LaRu4Sb4 (space group No. 123) by ML-r2SCAN → B/G 2.3
Co2Se3 (space group No. 167) by ML-r2SCAN → B/G 1.6
Ca2CuAlO4 (space group No. 123) by ML-r2SCAN → B/G 2.4
YMgRhZn3 (space group Pmma) by ML-r2SCAN → B/G 2.3
Nb4GeC2 (space group No. 166) by ML-r2SCAN → B/G 2.4
BaZr2InS4 (space group No. 173) by ML-r²SCAN+rVV10 → B/G 1.9
Hf2MoCu (space group No. 123) by ML-r2SCAN → B/G 2.9
Dy5Ga2P (space group I4/mcm) by ML-r2SCAN → B/G 1.9
Ti4VSb5 (space group No. 123) by ML-r2SCAN → B/G 1.6
KUO2(RuO3)Cl (space group No. 14) by ML-r2SCAN → B/G 1.9
LaRu4Hg (space group No. 216) by ML-r2SCAN → B/G 4.6
ordered Ta4As2.5P0.5 (space group No. 82) by ML-r²SCAN+rVV10 → B/G 2.1
CaCoCu4 (space group No. 216) by ML-r2SCAN → B/G 2.5
IrPd12Pt3 (space group No. 63) by ML-r2SCAN → B/G 3.3
GdCo2Ga2 (space group No. 139) by ML-r2SCAN → B/G 2.0
TeBi6O4(VO4)4 (space group No. 2) by ML-r2SCAN → B/G 1.7